Estimates, from a fitted model

For each compound: ML-estimated energy gap [electron volts]; ML-estimated bulk modulus B [gigapascals]; ML-estimated atomic volume [Å³]; ML-estimated formation enthalpy [eV/atom]; ML-estimated room-temperature thermal conductivity [W m⁻¹ K⁻¹]
Sn$_3$Bi$_2$O$_6$ | 1.6 66 17.05 -1.44 6.5
Ba0.02Eu2.98Ag2Sn2S8 | 2.0 47 23.8 -1.26 0.83
Bi$_2$Se$_{1.77}$S$_{1.23}$ | 0.43 43 27.1 -0.31 0.99
K2AuSb0.3In0.7 | 1.0 18 34.2 -0.37 2.57
La9Mn2Al3Fe3S23 | 1.5 64 21.8 -1.85 1.30
Cs$_2$ZnS$_2$ | 4.0 21 32.8 -1.30 0.82
SrPd$_{0.04}$Mn$_{1.96}$P$_2$ | 0.75 58 20.5 -0.91 3.71
Hg5In2S8 | 1.8 38 24.5 -0.39 0.96